# Learned estimates of DFT results for real and hypothetical materials (not simulated directly)

We ran ML-r2SCAN on the (116) surface of Mn2W3 (space group I4/mmm) and found that its E_vac − EF is 4.22 eV.

We ran ML-r2SCAN on TiAuOs(110) surface (space group Cmcm) and found that its E_vac − EF is 4.51 eV.

We ran ML-r2SCAN on Zr4TiAg(102) surface (space group P4/mmm) and found that its E_vac − EF is 3.89 eV.

When Ca3AlZn5Ru6(10-10) surface (space group P321) is calculated with ML-r2SCAN, the E_vac − EF is 3.20 eV.